O7RaV2Zn [#11] | ML-DFT-HSE06 | estimated band gap Eg 4.61 eV